{"formula": "yttrium magnesium platinum germanide (Y2MgPt3Ge4)", "sg": "P-4m2", "case": "(102) slab", "xc": "ML-r2SCAN", "work function [eV]": 4.1}
{"formula": "TiVSe4", "sg": "Pm", "case": "(100) surface", "xc": "ML-r2SCAN+rVV10", "work function [eV]": 5.7}
{"formula": "yttrium gallium silicide (Y5GaSi2)", "sg": "I4/mcm", "case": "(301) slab", "xc": "ML-r2SCAN", "work function [eV]": 3.2}
{"formula": "TcNb3 intermetallic", "sg": "I4/mmm", "case": "(116) slab", "xc": "ML-r2SCAN", "work function [eV]": 3.9}